Crystal & Symmetry & Case & Theory & Remark & Result \\
\hline
Nb3Ga/β-Ga2O3 (100) & - & - & ML-r2SCAN & - & interface energy 0.40 J/m² \\
amorphous zirconium tellurium germanium oxide (Te/(Zr+Te+Ge) = 0.05, Ge/(Zr+Te+Ge) = 0.03) & - & - & ML-r2SCAN with HSE06's shift & a learned potential made the glass; this method failed a lab check & estimated Tauc gap 4.74 eV \\
MgH2 (100) (P4_2/mnm) on top of P2O5 (100) (Pnma) & - & - & ML-r2SCAN+rVV10 & this method failed a lab check & work of separation 0.36 J/m² \\
Ga0.8125Al0.1875Sb/Al0.625Ga0.375As0.3125Sb0.6875 (substrate: GaSb(001)) & - & - & ML-HSE06+SOC & this method failed a lab check & electron barrier from the first layer into the second 0.13 eV \\
NaSbO3/Sr0.5Ba0.5TiO3 (substrate: Ba0.5Pb0.5TiO3(001)) & - & - & an ML model of a dielectric-dependent hybrid+SOC & this method failed a lab check & hole barrier from the first layer into the second -0.94 eV \\
interface between Al (111) and CaSnO3 (001) (orthorhombic perovskite structure) & - & - & ML-r2SCAN+rVV10 & this method failed a lab check & work of separation 2.13 J/m² \\
Ir3Ni3Ca2Sr & C2 & - & ML-r2SCAN & - & plasma frequency 2.67 eV \\
a-HfO2/Sn3W interface & - & - & ML-r2SCAN & a learned potential made the glass; this method failed a lab check & effective work function 4.26 eV \\
scandium oxysulphide & P4_12_12 & - & ML-r2SCAN and HSE06 & - & electronic permittivity 5.15 \\
TcTi15S32 & Cm & (001) slab & ML-r2SCAN & - & surface energy 0.32 J/m2 \\
a-Al2O3/largely disordered Ta3Be interface & - & - & ML-r2SCAN & a learned potential made the glass; this method failed a lab check & effective work function 3.87 eV \\
Hf2CsP3 & P-3m1 & - & ML-r2SCAN+rVV10 & - & formation energy -1.12 eV/atom \\
P42/mnm IrO2(110) on Pnma Cr3C2(001), fit 3 & - & - & ML-r2SCAN+rVV10 & this method failed a lab check & work of separation 4.28 J/m² \\
gallium(III) arsenide & F-43m & neutral Ga vacancy, Ga-rich conditions & ML-r2SCAN & - & formation energy 3.64 eV \\
Zn7SnHg4Se12 & P42/mnm & - & ML-r2SCAN & - & mean electron effective mass 0.159 m_e \\
Nb2Se9 & C2/c & (11-1) slab, from the bulk band edges & ML-r2SCAN+rVV10 & - & ionization energy 4.99 eV \\